Estimated by a model fitted to DFT

Within ML-estimated HSE06, substitutional selenium on the oxygen sublattice next to an Y_Hf substitution in polar orthorhombic HfO2 is found to have a binding energy (positive if they attract) (Se_O(-2) + Y_Hf(-1) → Se_O–Y_Hf(-3)) of 0.09 eV.